{"formula": "CaCd2Br6", "sg": "C2/m", "xc": "ML-r²SCAN+SOC", "coefficient α of the SOC-induced valence-band spin splitting [eV Å]": 0.0000}